A fitted model's guesses (not simulated directly)

## Ag2ScBSe4 (I-4)
ML-HSE results
estimated band gap: 2.4 eV

## BeAlSiAs3 (Cc), Li_Be, at the chemical potential limit most favorable to the defect
ML-r2SCAN with HSE06 band edges results
remark: further charges may be stable
formation energy with Fermi level in mid gap: 0.5 eV

## amorphous As87B7Fe6 oxide
ML-r2SCAN+rVV10 results
remark: a learned potential made the glass
density: 4.0 g/cm³

## C10H14N2O4 (P-1), Si_C
ML-r2SCAN with HSE06 band edges results
remark: further charges may be stable
transition level above valence band (+1/0): 0.9 eV

## BaCa2BeO4 (I-42m), (102) surface
ML-r²SCAN results
ionization potential: 3.7 eV

## Ti4Ga5Mo (P4/m), (310) slab
ML-r²SCAN results
work function: 4.3 eV

## glassy Si0.53B0.32Mg0.15O1.69
ML-r2SCAN with HSE06's shift results
remark: a learned potential made the glass; this method failed a lab check
estimated Tauc gap: 7.2 eV

## ZnRuGe (Pnma)
ML-r²SCAN results
estimated band gap: 0.0 eV

## TiFe on Si(111)
ML-r2SCAN with HSE06 band edges results
remark: this method failed a lab check
electron barrier: 0.3 eV

## amorphous As46Sb13Sn16Te25
ML-r2SCAN with HSE06's shift results
remark: a learned potential made the glass; this method failed a lab check
estimated Tauc gap: 0.3 eV

## BaSrOI2 (C2/m)
ML-HSE results
estimated band gap: 4.4 eV

## MgCd5P2Cl6 (P-3m1), V_Cl, at the chemical potential limit most favorable to the defect
ML-r2SCAN+rVV10 with HSE06 band edges results
remark: further charges may be stable
formation energy with Fermi level in mid gap: 0.3 eV